ML-hybrid DFT (HSE06) predicts that γ-dipotassium carbonate has an estimated band gap of 5.74 eV.
ML-hybrid DFT (HSE06) gives Mo₂GeS₆ [Aem2, No. 39] an estimated band gap of 1.59 eV.
ML-DD-RSH-CAM gives C4Sb6 [Cmce] an estimated band gap of 0.16 eV.
ML-HSE06+D3 predicts that Si₂Te₂BrCl [Pban, No. 50] has an estimated band gap of 2.26 eV.
ML-hybrid DFT (HSE06) gives Zr₂TiO₆ [Pca2₁, No. 29] an estimated band gap of 4.86 eV.
ML-hybrid DFT (HSE06) predicts that BaYTaS₅ [P4/mmm, No. 123] has an estimated band gap of 0.69 eV.
ML-hybrid DFT (HSE06) predicts that ZrNi6Si4 [P-6m2] has an estimated band gap of 0.00 eV.
ML-hybrid DFT (HSE06) predicts that K6Sr4TaNbSe12 [P21/m] has an estimated band gap of 1.68 eV.
ML-DD-r2SCANH with spin-orbit coupling predicts that GaSr₂BiSe [P6₃/mmc, No. 194] has an estimated band gap of 0.67 eV.
ML-hybrid DFT (HSE06) predicts that BaIrMoO₆ [P3̄1c, No. 163] has an estimated band gap of 1.26 eV.
ML-hybrid DFT (HSE06) gives K₃NaMg₄B₄O₁₂ [P4₂/mnm, No. 136] an estimated band gap of 5.48 eV.
ML-hybrid DFT (HSE06) gives In₇GaAl₂₄P₃₂ [Cc, No. 9] an estimated band gap of 2.45 eV.